Estimated by a model fitted to DFT

Calculations on a tetragonal Ir3Si(110)/rhombohedral BiI3(01-12) junction with surrogate r2SCAN+rVV10 (remark: this method failed a lab check: work of separation) yield a W_sep of 2 J m⁻². With surrogate r2SCAN+rVV10, we obtain for a fcc Al(100)/monoclinic TaON(100) junction (remark: this method failed a lab check: work of separation) a W_sep of 1.6 J m⁻². Calculations on a cubic DyH2(111)/cubic SrPd2(111) junction with surrogate r2SCAN+rVV10 yield a W_sep of 1.6 J m⁻². With surrogate r2SCAN+rVV10, we obtain for an α-Ti3SiC2(0001)/fcc Ag(111) junction a W_sep of 3.4 J m⁻². Calculations on an α-Ga(111)/orthorhombic AlO2H(100) junction with surrogate r2SCAN+rVV10 (remark: this method failed a lab check: work of separation) yield a W_sep of 0.4 J m⁻². Calculations on a rhombohedral RbErS2(10-14)/rhombohedral BaSnF6(01-12) junction with surrogate r2SCAN+rVV10 yield a W_sep of 0.7 J m⁻². Calculations on Pd(111) on TaN-ended TaN(0001) (ε-TaN structure) with surrogate r2SCAN+rVV10 (remark: this method has passed no lab check, and failed one on pairs that react) yield a W_sep of 2.5 J m⁻². With surrogate r2SCAN+rVV10, we obtain for an orthorhombic Cr3C2(100)/PuBr3-type DyCl3(010) junction (remark: this method failed a lab check: work of separation) a W_sep of 1.1 J m⁻².